Os(0001) on Ta-terminated tungsten carbide-structured TaN(10−11) / ML-r2SCAN+rVV10 (remark: this method failed a lab check) / work of adhesion (lesser of the work of separation and twice the metal surface energy): 5.1 J/m²